Surrogate-model predictions

Calculations on Hf-vacancy-assisted migration of Hf-site Be in monoclinic hafnium dioxide (q=-6) with ML-r²SCAN yield a migration barrier of 1.82 eV.
With ML-predicted r²SCAN, we obtain for Ti_i diffusion in Si (elemental silicon) (q=+2) a migration barrier of 1.58 eV.